{"compound": "C2Mo3Se2TaTe2", "space_group": "P3m1, no. 156", "method": "ML-r2SCAN+rVV10", "bulk modulus [GPa]": 74}
{"compound": "CsLiNpTe3", "space_group": "Cmcm", "system": "Bi on Te's site, in the growth that favours it most", "method": "ML-r2SCAN with HSE06 band edges", "remark": "further charges may be stable", "formation energy with Fermi level in mid gap [eV]": 1.1}
{"compound": "B4H5Br3O5", "space_group": "Cmc21", "method": "ML-r2SCAN+rVV10", "mean electron mass [electron masses]": 1.3}
{"compound": "hexagonal ZnS(10-10) [4H polytype]/AlAs(110) heterostructure", "method": "ML-r2SCAN+rVV10 with HSE06 band edges", "valence offset (film less substrate) [eV]": -1.0}
{"compound": "O3Se", "space_group": "Pbcn, no. 60", "method": "ML-HSEsol", "energy of formation [eV per atom]": -0.4}
{"compound": "Sc2SnTe5", "space_group": "P-1, no. 2", "method": "ML-r2SCAN+rVV10", "remark": "without LO-TO splitting", "top optical phonon [cm⁻¹]": 240}
{"compound": "Be4FeMo2Si2", "space_group": "P-4m2, no. 115", "method": "ML-r²SCAN", "shear modulus [GPa]": 133}
{"compound": "LuNiO3 perovskite", "space_group": "P21/c, no. 14", "method": "ML-r2SCAN+U", "bulk modulus [GPa]": 202}